Estimates, from a fitted model

# ML-estimated hardness [gigapascals]; ML-estimated melting temperature [K]; ML-estimated elastic modulus E [GPa]; ML-estimated energy of formation [eV/atom]; ML-estimated coefficient of thermal conductivity [W m⁻¹ K⁻¹]
Ta0.96Re0.04 2.31 3000 203 -0.04 35.5
Hf<sub>3</sub>C 6.8 2600 185 -0.63 16.5
Nb<sub>1.55</sub>Co<sub>11.45</sub> 5.2 1600 232 -0.09 34.7
Mn0.5Co0.5 4.19 1800 230 -0.15 56
Zr<sub>2</sub>MnAlFe 8.3 1500 157 -0.35 5.5
Gd<sub>3</sub>Fe<sub>5</sub>S<sub>12</sub> 2.53 1400 77 -1.22 2.37
Cl<sub>2</sub>MnP<sub>6</sub> 3.86 850 49.8 -0.49 5.1
Sr<sub>0.08</sub>Ca<sub>0.92</sub>MnN<sub>2</sub>Lu<sub>0.02</sub>O<sub>0.03</sub> 7.0 1600 161 -0.90 5.9
Co<sub>0.7</sub>Pt<sub>0.3</sub> 1.94 1700 226 -0.10 72
Na12Cu3H14O16 2.43 770 48.9 -1.37 2.35
SrP<sub>2</sub>(H<sub>4</sub>O<sub>3</sub>)<sub>6</sub> 0.81 560 33.1 -1.41 1.05
DyFeB<sub>4</sub> 19.1 2400 382 -0.62 19.1
YRh<sub>3</sub>N 5.1 1700 210 -0.73 15.9
Ti<sub>0.82</sub>Nb<sub>0.01</sub>Ta<sub>0.09</sub>Al<sub>1.08</sub> (P4/mmm, tetragonal) 4.06 1800 186 -0.40 25.7
Yb4B7 11.3 2400 199 -0.53 22.3
Ag<sub>3</sub>Fe<sub>9</sub>Si 4.40 1300 138 0.10 14.5